Estimated by a model fitted to DFT

* hexagonal Ta4AlC3(0001) on α-BaCu2Se2(101): surrogate r2SCAN+rVV10 (remark: this method failed a lab check: work of separation) work of separation (WoS) 2.6 J/m²
* orthorhombic Bi2O2S(021) on trigonal La2O2S(0001): surrogate r2SCAN+rVV10 work of separation (WoS) 0.7 J/m²
* P3221 SiO2(01-11) on P42/mnm SnO2(101): surrogate r2SCAN+rVV10 work of separation (WoS) 1.7 J/m²
* hexagonal BN(0001) on cubic Rb2TeCl6(111): surrogate r2SCAN+rVV10 work of separation (WoS) 0.3 J/m²
* rock salt-structured TiC(001)/Pb(001) interface: surrogate r2SCAN+rVV10 (remark: this method has passed no lab check, and failed one on pairs that react) interfacial cleavage energy 1 J/m²
* hexagonal Nb5N6(10-10) on K2NiF4-type Ba2ZrS4(001): surrogate r2SCAN+rVV10 (remark: this method failed a lab check: work of separation) work of separation (WoS) 1.9 J/m²
* cubic Ir(111) on C49 ZrSi2(021): surrogate r2SCAN+rVV10 work of separation (WoS) 4.9 J/m²
* C(0001) (graphite type)/K(110) interface: surrogate r2SCAN+rVV10 (remark: this method failed its lab check) interfacial cleavage energy 0.5 J/m²
* cubic MgS(100) on orthorhombic CsPbBr3(010): surrogate r2SCAN+rVV10 work of separation (WoS) 0.4 J/m²
* cubic HfW2(110) on bcc Cr(110): surrogate r2SCAN+rVV10 work of separation (WoS) 4.6 J/m²
* α-Co2Si(100) on cubic ScPt(110): surrogate r2SCAN+rVV10 work of separation (WoS) 3.7 J/m²
* cubic LaS(100) on cubic RuTe2(100): surrogate r2SCAN+rVV10 (remark: this method failed a lab check: work of separation) work of separation (WoS) 1.4 J/m²
* rhombohedral B6P(10-11) on cubic PbS(110): surrogate r2SCAN+rVV10 work of separation (WoS) 1.7 J/m²
* P63/mmc Hf2S(0001) on P63/m PrBr3(10-10): surrogate r2SCAN+rVV10 (remark: this method failed a lab check: work of separation) work of separation (WoS) 1.1 J/m²
* tetragonal Hf3Ge2(110) on cubic SrF2(111): surrogate r2SCAN+rVV10 (remark: this method failed a lab check: work of separation) work of separation (WoS) 1 J/m²
* cubic NaCl(100) on orthorhombic InS(100): surrogate r2SCAN+rVV10 work of separation (WoS) 0.2 J/m²